| Crystal | Space group | Functional | Estimated bandgap [eV] |
|---|---|---|---|
| C13H13NOS | Pc | ML-PBE0 | 4.6 |